ML-r2SCAN gives Ta3Si on top of a-ZrO2 (remark: a learned potential made the glass) an unrelaxed work of separation of 2.90 J/m2.
ML-r2SCAN gives Mg3W on top of a-ZrO2, with 7 interfacial O atoms per nm² (remark: a learned potential made the glass) an unrelaxed work of separation of 3.26 J/m2.